## C₁₈H₂₈Cl₄N₄O₁₀Se₂Zn(010) surface (space group P-1), from the bulk band edges
ML-r2SCAN+rVV10 results
valence band maximum below the vacuum level: 6.07 eV

## AlF₇Sn(010) surface (space group C222₁), from the bulk band edges
ML-DFT-HSE06 results
valence band maximum below the vacuum level: 12.06 eV

## C3H6O2 (space group P21/c), (20-1) surface, from the bulk band edges
ML-DFT-r2SCAN results
valence band maximum below the vacuum level: 6.41 eV

## CaO₂Zn(102) surface (space group Pnma), from the bulk band edges
ML-DFT-HSE06 results
valence band maximum below the vacuum level: 5.41 eV

## KLa3GeTe3 (space group I4132), (100) surface, from the bulk band edges
ML-DFT-HSE06 results
valence band maximum below the vacuum level: 4.02 eV

## CeLa2O5 (space group C2/c), (110) surface, from the bulk band edges
ML-DFT-r2SCAN results
valence band maximum below the vacuum level: 4.90 eV

## CaCrO₄(131) surface (space group Cmcm), from the bulk band edges
ML-DFT-HSE06 results
valence band maximum below the vacuum level: 8.64 eV

## GeO₆S₂(11-1) surface (space group P2₁/c), from the bulk band edges
ML-DFT-HSE06 results
valence band maximum below the vacuum level: 9.26 eV

## K2RbGaP2 (space group Ibam), (101) surface, from the bulk band edges
ML-r2SCAN+rVV10 results
valence band maximum below the vacuum level: 3.01 eV

## MoPO4·H2O (space group C2/c), (100) surface, from the bulk band edges
ML-DFT-HSE06 results
valence band maximum below the vacuum level: 6.69 eV

## Al₁₅BN₁₆(11-20) surface (space group P3m1), from the bulk band edges
ML-DFT-r2SCAN results
valence band maximum below the vacuum level: 5.85 eV

## Se₃Sn₂(011) surface (space group Pnma), from the bulk band edges
ML-r2SCAN+rVV10 results
valence band maximum below the vacuum level: 4.93 eV